Machine-learning estimates, not calculations

{"formula": "α-Th(110)/monoclinic Ta2Se3(10-1) interface", "xc": "ML-estimated r2SCAN+rVV10", "ideal work of separation [J/m2]": 1.79}
{"formula": "fcc Rh(110)/orthorhombic LiB3O5(100) interface", "xc": "ML-estimated r2SCAN+rVV10", "remark": "this method failed a lab check: work of separation", "ideal work of separation [J/m2]": 0.89}
{"formula": "rhombohedral MoB2(10-11)/orthorhombic CaSO4(100) interface", "xc": "ML-estimated r2SCAN+rVV10", "remark": "this method failed a lab check: work of separation", "ideal work of separation [J/m2]": 0.85}
{"formula": "cubic LaZn(100)/tetragonal SrO2(001) interface", "xc": "ML-estimated r2SCAN+rVV10", "remark": "this method failed a lab check: work of separation", "ideal work of separation [J/m2]": 6.83}
{"formula": "orthorhombic TaNi3(010)/monoclinic As2S3(010) interface", "xc": "ML-estimated r2SCAN+rVV10", "remark": "this method failed a lab check: work of separation", "ideal work of separation [J/m2]": 2.6}
{"formula": "cubic LaMg(100)/fcc Pt(100) interface", "xc": "ML-estimated r2SCAN+rVV10", "ideal work of separation [J/m2]": 4.78}
{"formula": "cubic TaIr3(100)/cubic TiRu(100) interface", "xc": "ML-estimated r2SCAN+rVV10", "ideal work of separation [J/m2]": 6}
{"formula": "Os(0001) on Nb2C(01−11) (anti-CdI2 structure)", "xc": "ML-estimated r2SCAN+rVV10", "remark": "this method has passed no lab check, and failed one on pairs that react", "ideal work of separation [J/m2]": 4.8}
{"formula": "Os(0001) on YF3(010) (β-YF3 structure)", "xc": "ML-estimated r2SCAN+rVV10", "remark": "this method failed a lab check: a work of adhesion's change between two substrates", "ideal work of separation [J/m2]": 0.44}
{"formula": "cubic Pd3Sn(100)/bcc Cs(110) interface", "xc": "ML-estimated r2SCAN+rVV10", "ideal work of separation [J/m2]": 1.23}
{"formula": "cubic NbN(100)/cubic SrTe(100) interface", "xc": "ML-estimated r2SCAN+rVV10", "remark": "this method failed a lab check: work of separation", "ideal work of separation [J/m2]": 0.67}
{"formula": "Fm-3m PtIn2(111) on P4/mmm MnAl(001)", "xc": "ML-estimated r2SCAN+rVV10", "ideal work of separation [J/m2]": 2.26}
{"formula": "orthorhombic ScSi(111)/rhombohedral RbTbSe2(10-11) interface", "xc": "ML-estimated r2SCAN+rVV10", "remark": "this method failed a lab check: work of separation", "ideal work of separation [J/m2]": 0.64}
{"formula": "cubic LaZn(100)/cubic CoAl2O4(100) interface", "xc": "ML-estimated r2SCAN+rVV10", "remark": "this method failed a lab check: work of separation", "ideal work of separation [J/m2]": 3.3}
{"formula": "cubic Fe(110)/cubic ScNiBi(110) interface", "xc": "ML-estimated r2SCAN+rVV10", "remark": "this method failed a lab check: work of separation", "ideal work of separation [J/m2]": 2.84}
{"formula": "tetragonal CuAu(110)/rhombohedral Ba2NF(01-12) interface", "xc": "ML-estimated r2SCAN+rVV10", "remark": "this method failed a lab check: work of separation", "ideal work of separation [J/m2]": 0.81}